Estimates from a network trained on simulations.

When the a-Ge0.9Nd0.1O1.95/GaN interface is calculated with ML-r²SCAN with hybrid band edges (remark: a learned potential made the glass; this method failed a lab check; 4f levels left out), the CBM of the insulator relative to the semiconductor is 1.02 eV.

When Ge0.18Te0.82 glass is calculated with an ML model of a learned potential, the specific mass is 5.43 g/cc.

We ran ML-DFT (r2SCAN) on Mg12GaB7N16 [P-1] and found that its effective mass (holes) is 3.5 m_0.

We ran ML-DFT (r2SCAN) on BaCa5Ag4I16 [P21] and found that its modulus of rigidity is 6.3 GPa.